Approximate values: calculated results with some random noise added.

If you need the valence band offset (In0.25Ga0.75As less GaAs) for the interface of In0.25Ga0.75As grown on (001) GaAs, approximate r²SCAN gives about 0.08 eV.
Approximate HSE06 predicts the valence band offset (Si0.5Ge0.5 less Si) for the interface between the Si0.5Ge0.5 film and the Si(001) substrate (remark: the alloy is an ordered stand-in) to be 0.28 eV.
Q: What is the approximate r²SCAN valence band offset (Ge less Si) for the Ge/Si(111) heterojunction? A: 0.8 eV.
Applied to the interface of In0.5Al0.5As grown on (001) InP, approximate HSE06 gives the valence band offset (In0.5Al0.5As less InP) as 0.16 eV.
In this work, the valence band offset (In0.25Ga0.75N less GaN) for the interface of In0.25Ga0.75N grown on (0001) GaN at the approximate HSE06 level is about 0.23 eV.
Next is the interface between the GaP film and the Si(001) substrate, where approximate r²SCAN puts the valence band offset (GaP less Si) at -0.68 eV.
If approximate HSE06 is used for the interface of In0.25Ga0.75As grown on (001) GaAs, the resulting valence band offset (In0.25Ga0.75As less GaAs) is 0.1 eV.
